Machine-learning estimates for real and hypothetical materials.

ML-DFT (r2SCAN) run on ZnMnBaAs₂ (P6₃/mcm) finished: magnetization = 0.001 T
ML-DFT (r2SCAN) run on Pb₆In₄Mn (Cm) finished: magnetization = 0.018 T